Estimates, from a fitted model

For each compound: ML-estimated bulk modulus K [gigapascals]; ML-estimated characteristic Debye temperature [kelvins]; ML-estimated total thermal conductivity [W/(cm K)]
K4Re2OF10 = 32.4, 244, 0.0098
K2Br6Pd = 16.2, 142, 0.0078
Dy2Hf4N6C = 219, 486, 0.133
Sr4ZrAs4 = 44.1, 243, 0.0138
CoMn2O4 = 172, 501, 0.052
ScAsO4 = 175, 584, 0.093
TlAg9Se5 = 54, 145, 0.00194
Bi2PtCl = 63, 142, 0.0410